Estimated by a model fitted to DFT

1. monoclinic Pd₇Se₂ (10-1) grown on cubic LiCl (100): ML-estimated r²SCAN+rVV10 (remark: this method failed a lab check: work of separation) work of separation W_sep 0.54 J m-2